Cu(111)/WSi2N4 monolayer; ML-r2SCAN+rVV10; unrelaxed work of separation W_sep: 0.45 J m-2
MgMnZrS4 in Imma; ML-HSE06; predicted band gap: 0.98 eV
R-3c TeO3(10-11) covered by P-3c1 Mg4Nb2O9(0001); ML-r2SCAN+rVV10 with HSE06 band edges; valence band offset (film relative to the substrate): 0.57 eV
I4/mmm Dy2O2Te(103) on F-43m ZnTe(110); ML-r2SCAN+rVV10 (remark: this method failed a lab check); interface separation energy: 0.54 J m-2
SnBNSe in P21; ML-HSE06; predicted band gap: 1.51 eV
Ca5Y15As12 in I4/m; ML-r2SCAN; resistivity ρ at 300 K: 91 μΩ·cm
BaSc2(TeO3)4 in P-1; ML-r2SCAN; bulk modulus B0: 42.1 GPa
P-3m1 Ta2C(10-10) contact on P212121 BaGeO3(001); ML-r2SCAN+rVV10 with HSE06 band edges (remark: this method failed a lab check); φBn: 0.24 eV
RbLiThSe3 in Cmcm; ML-r2SCAN+rVV10; predicted band gap: 2.77 eV
Hf4Ta4Al2FePt3 in P4/mmm; ML-r2SCAN; bulk modulus B0: 180 GPa
FeCu2NiBr9 in C2/c; ML-r2SCAN+U+rVV10; predicted band gap: 0.65 eV
3C-SiC(110) with a V3Ge overlayer; ML-r2SCAN; energy per unit interface area: 2.04 J m-2